{"compound": "Ta3Sc in contact with alumina", "method": "ML-r2SCAN", "remark": "a learned potential made the glass; this method failed a lab check", "effective work function [eV]": 3.58}
{"compound": "crystalline NiWN2 on amorphous HfSiO4 with 7 O/nm² between them", "method": "ML-r2SCAN", "remark": "a learned potential made the glass; this method failed a lab check", "effective work function [eV]": 5.69}